# Learned estimates of DFT results for materials that may not exist (not first-principles results)

Calculations on ordered BiSb₁.₅P₁.₅ [R3̄m, No. 166] with ML-r2SCAN+rVV10 yield a ρ_calc of 6.91 g/cm^3. With ML-r²SCAN, we obtain for Ca₂SrNb₇Cu₂ [R3̄m, No. 166] a product of resistivity and mean free path of 15.6 ×10⁻¹⁶ Ω m².